Estimates, from a fitted model

For each compound: ML-estimated elastic constant C44 [GPa]; ML-estimated volume per atom [Å³]; ML-estimated Debye temperature Θ_D [K]
BaZrYFeO₆ (space group Pm-3m, #221), 77 13.16 492
Sc0.93Co0.07, 23.9 23.8 330
Mo0.8Au0.2, 88 15.84 328
TaVMo, 57 15.86 326
C₀.₉₄N₀.₀₆ (space group Fd-3m, #227), 98 7.97 1216
Cs2SnH6, 5.7 20.6 159
Yb0.02Lu1.98O3, 82 14.09 388
Fe₀.₁₈₈Mn₀.₇₅₂O, 62 10.93 467
Cs₂RbBiCl₆, 6.8 35.9 143
Al₀.₇₆Si₀.₀₄Co₆.₃₂W₀.₈₈ (space group Pm-3m, #221), 166 11.56 456
LiBrO₃, 18.0 13.27 322
Au₀.₁₅Ge₀.₈₅, 22.7 19.77 252
As₅Au, 21.1 22.2 221
ZrAl12, 47.7 17.30 451
Mn₃Ga₂Si₅O₁₆, 65 10.97 584
Al₂B₂₅, 187 7.62 1144
Fe0.5Mn2.5Ge, 69 13.13 388
CoB₂, 146 7.46 801
Sr₂MnCrPO₃, 61 14.99 372
MnGd₂O₄, 62 14.00 386
EuIr0.98Nb0.02O3, 71 12.04 350
Ag₀.₅₈Ge₀.₄₂, 25.0 18.08 219
Ta₀.₁₅Ti₀.₈₅C₀.₉₅, 192 10.58 811
Te0.21MoSe1.79, 20.9 20.6 253